Compound	Symmetry	Method	Hole effective mass m$_{h}$* [m_0]
tetragonal BaGa$_{2}$Se$_{4}$	I422, No. 97	ML-r2SCAN+rVV10	0.97
Ba2AlWO6	R-3m	ML-r2SCAN+U	4.5
rhombohedral Nd$_{4}$Hf$_{7}$Hg$_{2}$O$_{22}$	R$\bar{3}$, No. 148	ML-r2SCAN	3.8
tetragonal RbMg$_{2}$BC$_{6}$N$_{8}$	I4$_{1}$/a, No. 88	ML-r2SCAN	9.6
Sr2MgP2	Cmc21	ML-r2SCAN+rVV10	0.82
trigonal NaLiCdO$_{2}$	P3m1, No. 156	ML-r2SCAN	2.40
monoclinic CrGa$_{2}$FeO$_{6}$	C2/m, No. 12	ML-r2SCAN+U	5.7
monoclinic ordered Sn$_{0.25}$Ge$_{2.75}$Te$_{4}$Pb	P2$_{1}$, No. 4	ML-r2SCAN+rVV10	0.36
trigonal AlMnSbO$_{6}$	P$\bar{3}$1c, No. 163	ML-r2SCAN+U	2.98
rhombohedral Al$_{4}$Cu$_{3}$Si$_{2}$SbSe$_{8}$S$_{2}$	R3, No. 146	ML-r2SCAN	1.72
hexagonal Si$_{3}$SrFe$_{2}$O$_{9}$	P6$_{3}$/mmc, No. 194	ML-r2SCAN+U	23.6
hexagonal Be$_{4}$SeO$_{7}$	P6$_{3}$mc, No. 186	ML-r2SCAN	2.89